Surrogate-model predictions

Task: estimate the ML-predicted HSE06 result for In at a site normally held by Hf and one Te atom in place of a host O atom on neighbouring sites in monoclinic HfO2.
Answer: complex binding energy with E_F at the conduction band's bottom 0.38 eV